Machine-learning estimates, not calculations

fcc Co(110)/hcp Os(10-11) interface by ML-estimated r2SCAN+rVV10 => work of separation 5.3 J/m²
antifluorite Ir2P(100)/defect chalcopyrite ZnIn2Se4(001) interface by ML-estimated r2SCAN+rVV10 (remark: this method failed a lab check: work of separation) => work of separation 2.3 J/m²
fcc Al(111)/cubic ScPt3(100) interface by ML-estimated r2SCAN+rVV10 => work of separation 4.7 J/m²
tetragonal YSi2(001)/cubic YZn(100) interface by ML-estimated r2SCAN+rVV10 => work of separation 2.8 J/m²
cubic RuS2(100)/tetragonal Cu2CdGeSe4(001) interface by ML-estimated r2SCAN+rVV10 => work of separation 1 J/m²
pyrochlore Gd2Sn2O7(110)/cubic AlP(110) interface by ML-estimated r2SCAN+rVV10 => work of separation 1.3 J/m²
cubic LaRh2(111)/hcp Tl(10-11) interface by ML-estimated r2SCAN+rVV10 => work of separation 2 J/m²
cubic Fe3O4(100)/B2 VTc(100) interface by ML-estimated r2SCAN+rVV10 => work of separation 4.4 J/m²